CaHCl(001)/GeSb2Te4(0001); ML-r2SCAN+rVV10 (remark: this method failed a lab check); work of separation W_sep 0.21 J m⁻²
amorphous P49Mg49Ti2 oxide; ML-r2SCAN+rVV10 (remark: a learned potential made the glass); tensile modulus 78 GPa
Ag(111)/NaLuS2(10-14); ML-r2SCAN+rVV10 (remark: this method failed a lab check); work of separation W_sep 0.77 J m⁻²
InP(110)/BiOBr(001) heterointerface; ML-r2SCAN+rVV10 with HSE06 band edges; VBO (film − the substrate) 2.41 eV
hexagonal Ca2Hg3MgO6 (space group No. 193); ML-DFT-r2SCAN; bulk modulus K 82 GPa
tetragonal BiMg4PrSi7Th7 (space group No. 123), (110) face; ML-DFT-r2SCAN; E_vac − EF 3.46 eV
junction between AlSb0.5P0.5 and In0.8125Al0.1875As0.6875P0.3125, pseudomorphic on InP(110); ML-HSE06 + spin-orbit coupling (remark: this method failed a lab check); VBO (first layer − the second layer) 0.05 eV
single-layer BiOI supported on WSi2(110); ML-r2SCAN+rVV10; Wad (unrelaxed) 0.60 J m⁻²
monoclinic Al2Ir2O7 (space group No. 10); ML-DFT-PBEsol; bulk modulus K 233 GPa
Ru2O5 (space group C2221), neutral O vacancy, O-rich; ML-DFT-r2SCAN; energy of formation 1.94 eV
amorphous Al45Ge22Zr20P13 oxide; ML-r2SCAN+rVV10 (remark: a learned potential made the glass); E_form -2.85 eV/atom
monoclinic Ag2CdS2Se2Si (space group No. 5), (100) face; ML-DFT-r2SCAN; surface formation energy 0.27 J m⁻²